compound & space group & case & method & remark & result \\
\hline
Ba in Mo at 500 K & - & - & ML-DFT-r2SCAN & - & grain-boundary segregation free energy ΔG_seg -2.56 eV \\
a-B0.5La0.5O1.29N0.14 on GaN & - & - & ML-r2SCAN with hybrid band edges & a learned potential made the glass; this method failed a lab check & conduction band discontinuity (insulator relative to the semiconductor) 2.42 eV \\
TiAl & P4/mmm, tetragonal & aluminum–titanium anti-site defect pair, charge: 0 & ML-DFT-r2SCAN & - & site-exchange energy for two neighboring atoms 1.28 eV \\
Ba2CuInS4 & C2, monoclinic & Ba diffusing interstitially, ion charge: 1, path: the easiest & ML-HSE06 on a learned potential's paths & - & barrier height for migration 0.69 eV \\
Mg2InPN4 & Pmn21, orthorhombic & (001) surface plane & ML-DFT-r2SCAN & - & ionization energy 4.40 eV \\
SrGe2O2N2 & Pbcn, orthorhombic & N vacancy & ML-r2SCAN with HSE06 band edges & further charges may be stable & trap level Et − Ev (0/-) 3.03 eV \\
fcc Cu(111) deposited on chalcopyrite-type CuPN2(100) & - & - & ML-r2SCAN+rVV10 with HSE06 band edges & this method failed a lab check & electron injection barrier 2.30 eV \\
a-Al0.5P0.5O1.45N0.36 on InAs & - & - & ML-r2SCAN with hybrid band edges & a learned potential made the glass; this method failed a lab check & conduction band discontinuity (insulator relative to the semiconductor) 4.67 eV \\
Ca3TeO6 & Ia-3 & - & ML-DFT-HSE06 & - & estimated band-gap energy 4.34 eV \\
Al3O3N & R-3m & C on N's site, in the growth that favours it most & ML-r2SCAN with HSE06 band edges & further charges may be stable & E_form (EF at midgap) 2.38 eV \\
K3Ca2PaSe6 & C2/m & (100) surface, from the bulk band edges & ML-DFT-r2SCAN & - & ionization energy 4.65 eV \\
a-Ti0.8Fe0.2O1.9 on Si & - & - & ML-r2SCAN with hybrid band edges & a learned potential made the glass; this method failed a lab check & conduction band discontinuity (insulator relative to the semiconductor) 0.17 eV \\
junction between AgTa0.25Sb0.75O3 and PbSn0.25Ti0.75O3, coherently strained to (001)-oriented BiSc0.75In0.25O3 & - & - & an ML model of a dielectric-dependent hybrid + spin-orbit coupling & this method failed a lab check & valence band step from the second layer to the first layer -0.47 eV \\
Rb2YReN4 & Pc, monoclinic & (010) surface plane & an ML model of the study of adsorption in HSE06 (starting from r2SCAN+rVV10's structures) & - & ΔE_H* (HSE06) -0.39 eV \\
double-layer TlSeS3 & - & - & ML-r2SCAN+rVV10 & this method failed a lab check & interlayer separation energy 0.319 J m⁻² \\
junction between GaAsSb (62.5% Sb) and Al0.9375Ga0.0625As0.25Sb0.75, coherently strained to (001)-oriented In0.25Ga0.75As & - & - & ML-HSE06 + spin-orbit coupling & this method failed a lab check & conduction band step from the first layer to the second layer -0.01 eV \\
Fr3ZnF7 & P4/mbm, tetragonal & - & ML-r2SCAN+U and HSE06 & - & high-frequency relative permittivity 2.87 \\
(Al2O3)0.802(TiO2)0.198 glass & - & - & ML-DFT-r2SCAN & a learned potential made the glass & energy of formation per atom -3.11 eV/atom \\
ErNiGa4 & Cmcm & - & ML-DFT-r2SCAN & - & ΔEf -0.55 eV/atom \\
1L-PtS2 contacted by TaN(100) & - & - & ML-r2SCAN+rVV10 with HSE06 band edges & this method failed a lab check & electron injection barrier 1.13 eV \\
junction between In0.0625Al0.6875Ga0.25Sb and In0.75Al0.25As0.875Sb0.125, coherently strained to (001)-oriented In0.9375Ga0.0625As & - & - & ML-HSE06 + spin-orbit coupling & this method failed a lab check & valence band step from the second layer to the first layer 0.40 eV \\
Zr3Pt12Ag & P4/mmm, tetragonal & - & ML-DFT-r2SCAN & - & unscreened plasma frequency 3.55 eV \\
Rh(001)/SnO2(110) & - & - & ML-r2SCAN+rVV10 with HSE06 band edges & - & electron injection barrier 0.10 eV \\
ordered Sn0.125Ge0.75Si0.125 & I-42m, tetragonal & neutral Sn vacancy, μ_Sn at the Sn-rich limit & ML-DFT-r2SCAN & - & E_f 2.86 eV \\